Machine-learning estimates, not calculations

Calculations on a H atom at an interstitial site beside Ti replacing a C atom in 3C-SiC (F-43m) with surrogate HSE06 (remark: shallow levels aren't counted) yield a thermodynamic +3/+2 level above the valence band of 0.12 eV.

With surrogate r2SCAN, we obtain for phosphorus migration by the vacancy mechanism in HfO2 (Pca21) (polar orthorhombic, on O's site, paired with a vacancy of O, charge +3) a long-range migration barrier of 1.7 eV.

Calculations on indium replacing a zinc atom paired with a Cu_i interstitial in zincite (ZnO) with surrogate HSE06 yield a binding energy associated with In_Zn(+1) + Cu_i(+2) → In_Zn–Cu_i(+3) of -1.1 eV.

With ML-estimated HSE06, we obtain for a nearest-neighbor pair of a B_Ga substitution and As in place of one Zn atom in InGaZnO4 (P2/m) (an ordered alloy) a binding energy (attraction positive) for As_Zn(+1) + B_Ga(0) → As_Zn–B_Ga(+1) of 0.32 eV.

Calculations on Sc replacing an In atom paired with substitutional Zn on the In sublattice in bixbyite In2O3 with ML-predicted HSE06 yield a binding energy (positive if they attract) (Sc_In(0) + Zn_In(+1) → Sc_In–Zn_In(+1)) of 0.36 eV.

Calculations on the 1NN complex of one Te atom in place of a host O atom with substitutional S on the O site in alpha-quartz SiO2 (P3221) with surrogate HSE06 yield a binding energy for S_O(+1) + Te_O(+2) → S_O–Te_O(+3) of 0.46 eV.

Calculations on the Be-on-Sn substitution and one Cu atom in an interstitial position on neighbouring sites in rutile SnO2 with estimated HSE06 (remark: shallow levels aren't counted) yield a +2/+1 charge-state transition energy above the VBM of 0.04 eV.

With ML-predicted HSE06, we obtain for Hf on the Al sublattice and one B atom in place of a host La atom on neighbouring sites in rhombohedral perovskite LaAlO3 (remark: shallow levels aren't counted) a ε(-1/-2) − E_V of 5.07 eV.